Estimated by a model fitted to DFT

P4/mmm CoPt(100) on P-3m1 Ta2C(10-10) was studied in estimated r2SCAN+rVV10, where its work of separation equals 5.41 J/m².
hexagonal Co (0001) on a monoclinic SnNb2O6 (001) substrate was studied in estimated r2SCAN+rVV10 (remark: this method failed a lab check: work of separation), where its work of separation equals 1.54 J/m².
cubic Al (111) on a monoclinic BaTi2O5 (001) substrate was studied in estimated r2SCAN+rVV10 (remark: this method failed a lab check: work of separation), where its work of separation equals 0.28 J/m².
Fm-3m Rh(111) on P-3m1 SrMg2Sb2(0001) was studied in estimated r2SCAN+rVV10 (remark: this method failed a lab check: work of separation), where its work of separation equals 2.29 J/m².
the Cd (0001)/MoSi2 (101) interface was studied in estimated r2SCAN+rVV10 (remark: this method has passed no lab check, and failed one on pairs that react), where its work of separation equals 1.5 J/m².
P63/mmc Zr(0001) on P63/mmc Ta2GaC(0001) was studied in estimated r2SCAN+rVV10, where its work of separation equals 5.09 J/m².
Within estimated r2SCAN+rVV10, orthorhombic V2B3 (010) on a tetragonal CdSnP2 (100) substrate (remark: this method failed a lab check: work of separation) is found to have a work of separation of 2.76 J/m².
cubic LaSe (100) on a cubic Fe3Al (100) substrate was studied in estimated r2SCAN+rVV10, where its work of separation equals 1.84 J/m².